ML estimates for real and hypothetical materials

ML-r²SCAN+rVV10 with HSE06 band edges run on Al(111) [Fm-3m] on SrTiO3(100) [Pm-3m] (remark: this method failed a lab check) finished: electron barrier height = 0.24 eV
ML-DD-RSH-CAM run on monoclinic Tl2AlB3N6 (P21/c), N vacancy (remark: further charges may be stable) finished: trap level Et − Ev (+/0) = 2.40 eV
ML-r²SCAN run on hexagonal Mn2As3PRu2 (10-13) (P63/mmc) finished: work function = 4.71 eV
ML-r²SCAN run on orthorhombic Hf3MgN (021) (Cmcm) finished: energy of fluorine adsorption with the regularized-restored SCAN (r²SCAN) functional = -2.98 eV
ML-r²SCAN run on tetragonal Zr2SrCaO8 (I-4) finished: predicted band gap = 3.57 eV
ML-r²SCAN run on amorphous Si51Al44Ti5 oxynitride with 32% N (remark: a learned potential made the glass) finished: predicted bandgap with tail states = 2.35 eV
ML-r²SCAN+rVV10 with HSE06 band edges run on Td-WTe2/ZrS2 monolayer junction (remark: this method failed a lab check) finished: electron barrier height = 0.26 eV
ML-HSE run on alpha-Mg3Sb2, Li-for-Mg substitution (remark: further charges may be stable) finished: trap level Et − Ev (0/-) = 0.00 eV
ML-r²SCAN run on hexagonal Au4Pt3In3La6 (P-62m) finished: compression modulus = 81 GPa
ML-r²SCAN+rVV10 run on Tl(0001) on a Li2O(110) substrate (remark: this method failed a lab check) finished: work of separation = 0.55 J m⁻²
ML-r²SCAN run on orthorhombic Rh3Ag2Cu13Ba26 (Immm) finished: compression modulus = 17.9 GPa
ML-r²SCAN run on MnPd2Ni2Al5 (P2), neutral Mn vacancy, Mn-rich finished: ΔEf = 0.51 eV
ML-r²SCAN+rVV10 with HSE06 band edges run on W(110) [Im-3m] on BAs(110) [F-43m] (remark: this method failed a lab check) finished: electron barrier height = 1.08 eV
an ML model of the study of a defect (r²SCAN, against HSE06's band edges) run on olivine-type Mg2GeS4, Al-for-Mg substitution (remark: further charges may be stable) finished: defect formation enthalpy at mid-gap EF under the growth conditions most favourable to the defect = 0.35 eV
ML-DD-RSH-CAM with spin-orbit coupling run on tetragonal GaAu2P3S12 (P-42m) finished: predicted band gap = 2.61 eV
ML-PBEsol + spin-orbit coupling run on hexagonal SnPtZr (P-62c) finished: room-temperature resistivity = 95 uOhm cm
ML-r²SCAN run on orthorhombic Ru4Fe2Ca3 (Cmcm) finished: formation energy = 0.05 eV atom⁻¹
ML-r²SCAN+rVV10 run on R-3m PdCoO2(0001) on P63mc ZnO(11-20) (remark: this method failed a lab check) finished: work of separation = 2.59 J m⁻²
ML-r²SCAN with HSE06 band edges run on AlN(000-1)–V2H interface (remark: this method failed a lab check) finished: electron barrier height = 2.19 eV
ML-HSE run on monoclinic Cu8Ti6SO15 (C2/c), H-for-S substitution (remark: further charges may be stable) finished: trap level Et − Ev (0/-) = 1.64 eV
ML-r²SCAN run on monoclinic H28C27N2O5 (010) (Cc), from the bulk band edges finished: ionisation energy = 5.32 eV
ML-r²SCAN+rVV10 run on amorphous Ge27Sb25Se48 (remark: a learned potential made the glass) finished: volumetric mass density = 5.06 g/cm^3
ML-GGA-PBEsol run on cubic AuNi15La17 (Im-3m) finished: modulus of rigidity = 17.0 GPa
ML-r²SCAN+rVV10 run on Co(0001) on a NbB(010) substrate (remark: this method failed a lab check) finished: work of separation = 4.45 J m⁻²
ML-r²SCAN run on tetragonal Pt16Pd9CuTa2 (100) (P42/n) finished: work function = 4.99 eV
ML-r²SCAN run on orthorhombic Au5CaSi2 (103) (Immm) finished: E_surf = 0.69 J m⁻²
ML-r²SCAN run on HfTaNb (I4mm), neutral Ta vacancy, Ta-rich finished: ΔEf = 2.52 eV
ML-r²SCAN+rVV10 run on monoclinic Al5GaSe6 (11-2) (C2/m), from the bulk band edges finished: ionisation energy = 5.32 eV
ML-r²SCAN+rVV10 run on Cd(0001)/Bi2Te3 monolayer junction finished: work of separation without relaxation = 0.47 J m⁻²
ML-DD-RSH-CAM run on Sn3O4 (P42/mbc), N on O's site (remark: further charges may be stable) finished: trap level Et − Ev (0/-) = 0.89 eV
ML-r²SCAN with HSE06 band edges run on ZrO2 (P42/nmc), F on O's site (remark: further charges may be stable) finished: trap level Et − Ev (+/0) = 5.35 eV
ML-r²SCAN+rVV10 run on orthorhombic VI2 (Cmme) finished: predicted band gap = 2.17 eV